# Predictions of a model fitted to DFT for possibly hypothetical materials (not first-principles results)

According to ML-r2SCAN+rVV10, orthorhombic Bi2SiTe5 [Cmc2_1, no. 36] has an estimated energy band gap of 0.47 eV.